Estimated by a model fitted to DFT

Crystal  Functional  Remark  Work of interfacial separation [J/m²]
Ti$_{3}$Al (0001) on AlPO$_{4}$ (0001)  ML-predicted r²SCAN+rVV10  this method failed a lab check: work of separation  2.08
RhTe (10-10) on AlP (110)  ML-predicted r²SCAN+rVV10  this method failed a lab check: work of separation  1.4
Pd$_{3}$B (001) on TiW (110) [bcc (110)]  ML-predicted r²SCAN+rVV10  -  4.38
Ba$_{2}$ZrO$_{4}$ (110) on cubic ZnS (110)  ML-predicted r²SCAN+rVV10  -  1.03
Fm-3m PbSe(100) on F-43m InP(100)  ML-predicted r²SCAN+rVV10  -  0.82
Cr$_{3}$C$_{2}$ (100) on RhTe (10-10)  ML-predicted r²SCAN+rVV10  -  2.61
C2/m Gd3BiO3(001) on Pnma BaCl2(001)  ML-predicted r²SCAN+rVV10  -  0.74
I4/m Hf5Te4(110) on P4/mmm FePt(001)  ML-predicted r²SCAN+rVV10  -  2.16
BaMoO$_{3}$ (100) on Au (100)  ML-predicted r²SCAN+rVV10  -  1.6
Ge (100) on cubic CdS (100)  ML-predicted r²SCAN+rVV10  -  1.49
Fm-3m ScSb(100) on P6/mmm YCo5(0001)  ML-predicted r²SCAN+rVV10  -  2.58
Sc$_{5}$Ge$_{3}$ (10-10) on SrNb$_{2}$O$_{6}$ (011)  ML-predicted r²SCAN+rVV10  this method failed a lab check: work of separation  2.02
Nb$_{3}$Ge (100) on BaGeF$_{6}$ (10-10)  ML-predicted r²SCAN+rVV10  this method failed a lab check: work of separation  1
Fm-3m Rh(111) on Fm-3m GeTe(100)  ML-predicted r²SCAN+rVV10  this method failed a lab check: work of separation  2.44
Nb$_{6}$C$_{5}$ (11-1) on Er (0001)  ML-predicted r²SCAN+rVV10  -  3.66
P2/c ZnWO4(110) on Immm K2PtS2(001)  ML-predicted r²SCAN+rVV10  -  0.68